Estimates for ideal, clean interfaces

Q: What does surrogate r2SCAN+rVV10 give for C2/m Ni3Sn4(001) on P-4m2 HgCdTe2(100) [zincblende (110)] (remark: this method failed a lab check: work of separation)?
A: The work of separation (WoS) is 0.87 J m-2.